Surrogate-model predictions

ML-predicted HSE run on ferroelectric orthorhombic hafnium(IV) oxide, pair made of a copper dopant on a hafnium site and a rhenium dopant on a hafnium site (Cu_Hf–Re_Hf) finished: pair binding energy (positive = bound) for (Cu_Hf-Re_Hf)^1+ formed from Cu_Hf^2- + Re_Hf^3+ = 1.51 eV